ML-r2SCAN+rVV10 predicts that hafnium trisulfide (001) (P2_1/m)/copper (111) (Fm-3m) (remark: this method failed a lab check) has a separation work of 1.36 J/m2. ML-r2SCAN+rVV10 gives copper(I) bromide (110) (F-43m)/rhodium (111) (Fm-3m) (remark: this method failed a lab check) a separation work of 1.62 J/m2. ML-r2SCAN+rVV10 gives scandium monoselenide (100) (Fm-3m)/hafnium (10-10) (P6_3/mmc) (remark: this method failed a lab check) a separation work of 2.11 J/m2. ML-r2SCAN+rVV10 gives magnesium iodide (0001) (P-3m1)/MgRh2O4 (100) (Fd-3m) (remark: this method failed a lab check) a separation work of 0.49 J/m2. ML-r2SCAN+rVV10 predicts that P63/mmc Zr(10-10) on Cmc21 Si2N2O(010) (remark: this method failed a lab check) has a separation work of 3.42 J/m2. ML-r2SCAN+rVV10 gives Ti5Te4 (110) (I4/m)/KPrTe2 (10-14) (R-3m) (remark: this method failed a lab check) a separation work of 0.46 J/m2. ML-r2SCAN+rVV10 gives selenium (10-10) (P3_121)/potassium nitrate (11-20) (R3m) (remark: this method failed a lab check) a separation work of 0.20 J/m2. ML-r2SCAN+rVV10 predicts that AuZn (110) (Pm-3m)/aluminum antimonide (111)B (F-43m), fit 2 (remark: this method failed a lab check) has a separation work of 1.42 J/m2. ML-r2SCAN+rVV10 gives SrZn2P2 (10-11) (P-3m1)/tellurium (10-10) (P3_121), fit 2 (remark: this method failed a lab check) a separation work of 0.42 J/m2. ML-r2SCAN+rVV10 gives iridium oxide (110) (P4_2/mnm)/platinum dioxide (100) (P4_2/mnm) (remark: this method failed a lab check) a separation work of 2.71 J/m2. ML-r2SCAN+rVV10 gives tantalum pentoxide (110) (C2/c)/calcium sulfide (100) (Fm-3m), fit 2 (remark: this method failed a lab check) a separation work of 0.90 J/m2. ML-r2SCAN+rVV10 gives lithium iodide (110) (Fm-3m)/aluminum (111) (Fm-3m) (remark: this method failed a lab check) a separation work of 0.42 J/m2.